# Output of a DFT surrogate (not calculations)

Ga3GeSb2Se3 [P21/c, monoclinic] (for T = 300 K) was studied in ML-r²SCAN+rVV10, where its isotopically pure lattice thermal conductivity equals 5.5 W/(m K).
Tb7Cu3Te12 [P31m] (temperature: 300) was studied in ML-r²SCAN, where its mean lattice thermal conductivity with one isotope of each element at 300 K by the Boltzmann equation in r2SCAN equals 1.62 W/(m K).
Within ML-r²SCAN, CaF6Mn2 [P42/mnm, tetragonal] (temperature: 300) is found to have a mean lattice thermal conductivity with one isotope of each element at 300 K by the Boltzmann equation in r2SCAN of 4.3 W/(m K).
In3Li4Se8Y [Pccn, orthorhombic] was studied in ML-r²SCAN+rVV10, where its mean lattice thermal conductivity with one isotope of each element at 300 K by the Boltzmann equation in r2SCAN equals 1.32 W/(m K).
Within ML-r²SCAN, MnPt3O8 [P63mc] (at 300 K) is found to have an isotopically pure lattice thermal conductivity of 43 W/(m K).
LiO21Sr3Ta3Ti5 [Cmc21, orthorhombic] was studied in ML-r²SCAN, where its mean lattice thermal conductivity with one isotope of each element at 300 K by the Boltzmann equation in r2SCAN equals 2.10 W/(m K).
Within ML-r²SCAN, Al3C3Lu [Pbca, orthorhombic] (temperature: 300) is found to have a mean lattice thermal conductivity with one isotope of each element at 300 K by the Boltzmann equation in r2SCAN of 4.8 W/(m K).
Within ML-r²SCAN+rVV10, AgBa3NbS6 [R-3c, rhombohedral] (for T = 300 K) is found to have an isotopically pure lattice thermal conductivity of 0.75 W/(m K).
Within ML-r²SCAN, F4PRb [I4/mcm, tetragonal] (for T = 300 K) is found to have an isotopically pure lattice thermal conductivity of 0.84 W/(m K).
Within ML-r²SCAN, CaMg6ZnTe8 [P1] (at 300 K) is found to have an isotopically pure lattice thermal conductivity of 3.7 W/(m K).
Within ML-r²SCAN+rVV10, Ac2InLiS5 [P1, triclinic] (for T = 300 K) is found to have an isotopically pure lattice thermal conductivity of 1.18 W/(m K).
Cr2O17Ti7 [P-1, triclinic] (for T = 300 K) was studied in ML-r²SCAN+U, where its isotopically pure lattice thermal conductivity equals 7.3 W/(m K).
CaO32Sr30V [P4/mmm, tetragonal] (for T = 300 K) was studied in ML-r²SCAN+U, where its isotopically pure lattice thermal conductivity equals 7.6 W/(m K).
Within ML-r²SCAN+rVV10, AgAuIn2Se4 [I-4, tetragonal] is found to have a mean lattice thermal conductivity with one isotope of each element at 300 K by the Boltzmann equation in r2SCAN of 0.34 W/(m K).
Within ML-r²SCAN+rVV10, HfMo2O8 [P21/c] (temperature: 300) is found to have a mean lattice thermal conductivity with one isotope of each element at 300 K by the Boltzmann equation in r2SCAN of 1.95 W/(m K).
Within ML-r²SCAN, AsCdCeN [P4/nmm, tetragonal] (for T = 300 K) is found to have an isotopically pure lattice thermal conductivity of 5.4 W/(m K).
Within ML-r²SCAN+U, CaF5Fe [P21/c, monoclinic] (for T = 300 K) is found to have an isotopically pure lattice thermal conductivity of 1.54 W/(m K).
Within ML-r²SCAN, Ba2O6PdSn [P21, monoclinic] (for T = 300 K) is found to have an isotopically pure lattice thermal conductivity of 3.10 W/(m K).
Within ML-r²SCAN, LaLuO3 [Pnma] (temperature: 300) is found to have a mean lattice thermal conductivity with one isotope of each element at 300 K by the Boltzmann equation in r2SCAN of 2.72 W/(m K).
BaCa2Ge3O9 [P-1] (temperature: 300) was studied in ML-r²SCAN, where its mean lattice thermal conductivity with one isotope of each element at 300 K by the Boltzmann equation in r2SCAN equals 2.13 W/(m K).
Within ML-r²SCAN, CaGa2Si4Ge3N12 [P-1] (temperature: 300) is found to have a mean lattice thermal conductivity with one isotope of each element at 300 K by the Boltzmann equation in r2SCAN of 10.3 W/(m K).
AsMg4NTe [Cmcm, orthorhombic] (for T = 300 K) was studied in ML-r²SCAN+rVV10, where its isotopically pure lattice thermal conductivity equals 4.1 W/(m K).
AgCrF4 [C2/c, monoclinic] (for T = 300 K) was studied in ML-r²SCAN+U, where its isotopically pure lattice thermal conductivity equals 1.54 W/(m K).
Within ML-r²SCAN, Lu3S4Te2Y [Immm, orthorhombic] is found to have a mean lattice thermal conductivity with one isotope of each element at 300 K by the Boltzmann equation in r2SCAN of 3.7 W/(m K).